# Learned estimates of DFT results for materials that may not exist

ML-r²SCAN run on Sc4HfZr3N8 (R-3m), (10-11) surface finished: WF = 2.88 eV
ML-r2SCAN+rVV10 run on Ta2Ni2GaSb (tantalum nickel gallium antimonide) (Pmc21, no. 26), (010)-oriented surface finished: WF = 4.52 eV
ML-r²SCAN run on Ti-In compound TiIn (Pm-3m, no. 221), (221)-oriented surface finished: WF = 4.13 eV
ML-r2SCAN+rVV10 run on YTi15S32 (yttrium titanium sulfide) (R-3m, no. 166), (0001)-oriented surface finished: WF = 6.33 eV